Crystal & Space group & Case & Method & Remark & Result \\
\hline
Ta2Pd3Se8 & Pbam & Pd on Ta's site & ML-r2SCAN with HSE06 band edges & further charges may be stable & trap level E$_{t}$ − E$_{v}$ (0/-) 0.8 eV \\
amorphous Sb27Ga73 & - & - & ML-r2SCAN with HSE06's shift & a learned potential made the glass; this method failed a lab check & estimated Tauc gap 0.6 eV \\
Na$_{2}$LaSb$_{3}$O$_{10}$ & No. 195 & - & ML-r2SCAN, quasi-harmonic to first order & - & direction-averaged linear expansion coefficient α$_{L}$(300 K) computed with the r2SCAN functional 8 ppm/°C \\
Sr$_{9}$Mg$_{4}$Sb$_{9}$ & No. 55 & - & ML-HSE06 hybrid DFT & - & estimated energy gap 0.2 eV \\
platinum(110)/monolayer tin diselenide junction & - & - & ML-r2SCAN+rVV10 & - & unrelaxed W$_{sep}$ 2.6 J/m2 \\
Al$_{9}$Fe$_{3}$SbPd$_{8}$Rh$_{2}$ & No. 12 & - & ML-r2SCAN meta-GGA & - & plasma energy 3.4 eV \\
BaYNaO3 & P21/m & (10-1) surface, from the bulk band edges & ML-r2SCAN meta-GGA & - & valence band maximum below the vacuum level 3.7 eV \\
CsZnAs & No. 194 & - & ML-r2SCAN meta-GGA & - & high-frequency dielectric constant ε$_{∞}$ (r2SCAN) 9 \\
AcTaO$_{4}$ & No. 143 & - & ML-r2SCAN meta-GGA & - & elastic shear modulus 58 GPa \\
Fe$_{64}$NiSi$_{63}$ & No. 221 & - & ML-DFT (PBEsol) & - & formation energy per atom -0.6 eV/atom \\
NiCo$_{4}$Te$_{10}$ (3 1 1) & No. 12 & - & ML-r2SCAN meta-GGA & - & work function 4.9 eV \\
Ag$_{2}$GaInSe$_{4}$ & No. 9 & Ge dopant on a Ga site, Δμ at the growth limit of lowest defect ΔH$_{f}$ & ML-r2SCAN with HSE06 band edges & further charges may be stable & defect formation enthalpy with the Fermi energy at midgap 0.3 eV \\
AgNbO3/BiYO3 on GdScO3(001) & - & - & an ML model of a dielectric-dependent hybrid+SOC & this method failed a lab check & VBO (AgNbO$_{3}$ relative to BiYO$_{3}$) -0.3 eV \\
Cu$_{2}$ScGaS$_{4}$ & No. 82 & Sc/S site exchange, charge: 0 & ML-r2SCAN+rVV10 & - & formation energy of a close antisite pair 6.2 eV \\
NbSn$_{2}$ on a gallium nitride (10-10) substrate & - & - & ML-r2SCAN with HSE06 band edges & this method failed a lab check & electron barrier height 0.9 eV \\
Ba$_{2}$(SO$_{4}$)$_{2}$·H$_{2}$O & No. 11 & - & ML-HSE06 hybrid DFT & - & electronic contribution to the dielectric constant 2.5 \\
In$_{0.6875}$Ga$_{0.3125}$As$_{0.625}$Sb$_{0.375}$–MgSeTe (Te fraction 0.0625) heterointerface, (001) orientation, at the in-plane lattice constant of InP & - & - & ML-HSE06+SOC & this method failed a lab check & CBO (MgSe$_{0.9375}$Te$_{0.0625}$ relative to In$_{0.6875}$Ga$_{0.3125}$As$_{0.625}$Sb$_{0.375}$) 0.9 eV \\
amorphous Ge22S31Ga47 & - & - & ML-r2SCAN+rVV10 & a learned potential made the glass & formation energy E$_{f}$ -0.3 eV/atom \\
MgIn$_{2}$Ni$_{7}$GeS$_{20}$ & No. 2 & Bi dopant on a S site, Δμ at the growth limit of lowest defect ΔH$_{f}$ & ML-r2SCAN+rVV10 with HSE06 band edges & further charges may be stable & defect formation enthalpy with the Fermi energy at midgap 2.1 eV \\
non-crystalline 79ZnO·21ZrO$_{2}$ & - & - & ML-r2SCAN+rVV10 & a learned potential made the glass & material density 5.5 g/cm3 \\
Cs$_{4}$La$_{3}$YTe$_{8}$ & No. 28 & - & ML-r2SCAN+rVV10 & - & effective mass of electrons 0.6 m₀ \\
LiMn$_{2}$CuAs$_{2}$ & No. 115 & - & ML-vdW-DF-cx & - & formation energy per atom -0.2 eV/atom \\
AcIr$_{2}$Si$_{2}$ (1 0 1) & No. 139 & - & ML-r2SCAN meta-GGA & - & surface formation energy 1.6 J/m2 \\
Cd$_{2}$TeS & No. 115 & N dopant on a S site & ML-HSE06 hybrid DFT & further charges may be stable & trap level E$_{t}$ − E$_{v}$ (0/-) 0.1 eV \\
LiBa$_{4}$Ag$_{3}$ (1 1 3) & No. 25 & - & ML-RPBE & - & ΔE$_{ads}$(COOH) at the RPBE level -1.5 eV \\
GdHO & No. 129 & - & ML-r2SCAN, quasi-harmonic to first order & - & direction-averaged linear expansion coefficient α$_{L}$(300 K) computed with the r2SCAN functional 10 ppm/°C \\
Mg$_{3}$Ga$_{2}$S$_{6}$ & No. 146 & - & ML-r2SCAN meta-GGA & - & static dielectric constant ε$_{0}$ 7 \\
Ca2TiO4 & Pnma & N on O's site & ML-r2SCAN with HSE06 band edges & further charges may be stable & trap level E$_{t}$ − E$_{v}$ (0/-) 2.6 eV \\
AlAsSb (Sb fraction 0.25)–HgZnS (Hg fraction 0.625) heterointerface, (001) orientation, at the in-plane lattice constant of GaSb & - & - & ML-HSE06+SOC & this method failed a lab check & CBO (Hg$_{0.625}$Zn$_{0.375}$S relative to AlAs$_{0.75}$Sb$_{0.25}$) -1.0 eV \\
MoIr$_{3}$ on an AlGaN$_{2}$(10-10) substrate & - & - & ML-r2SCAN with HSE06 band edges & this method failed a lab check & electron barrier height 2.1 eV \\
non-crystalline Ge$_{52}$Te$_{13}$Se$_{21}$S$_{14}$ & - & - & ML-r2SCAN meta-GGA & a learned potential made the glass & static relative permittivity ε$_{r}$ 23 \\
amorphous SiO$_{2}$/HfO$_{2}$ with a mixed-oxide dipole layer (75% Li, 25% Pr) & - & - & ML-r2SCAN meta-GGA & a learned potential made the glass; this method failed a lab check; the HfO2 is largely crystalline & change in threshold voltage -0.81 V \\